Rough figures, taken from calculations and perturbed at random

crystal; space group; case; functional; pair binding energy for Al_In× + H_i• ⇌ (Al_In–H_i)• (positive = bound) [eV]
bixbyite In2O3; Ia-3, no. 206; H at an interstitial site neighboring a substitutional Al impurity at the In site (H_i–Al_In); approximate HSE06; 0.03